Machine-learning estimates, not calculations

Compound; Space group; Case; Functional; Remark; Result
ceria (CeO2); -; interstitial Fe atom with an extra F atom between lattice sites as its nearest neighbour; ML-estimated HSE06; -; association energy for F_i(-1) + Fe_i(+1) → F_i–Fe_i(0) 0.52 eV
h-BN; P63/mmc; first-neighbour pair formed by substitutional Br on the N site and the Ni interstitial; estimated HSE06; shallow levels aren't counted; thermodynamic charge transition level (+3/+2) from the valence band 0.34 eV
sapphire (Al2O3); -; Ag_Al-Ca_Al complex; ML-predicted HSE06; -; reaction energy gain for Ag_Al(0) + Ca_Al(-1) → Ag_Al–Ca_Al(-1) 0.69 eV
beta-Ga2O3; C2/m; Mg_Ga-Cu_i complex; ML-HSE06; -; binding energy in the neutral charge state 4.06 eV